Surrogate-model predictions

Crystal; System; Functional; Binding energy (positive if they attract) (Be_Hf(0) + N_O(+3) → Be_Hf–N_O(+3)) [eV]
baddeleyite-type hafnium oxide; Be-N pair (Be_Hf–N_O); ML-estimated HSE06; 4.65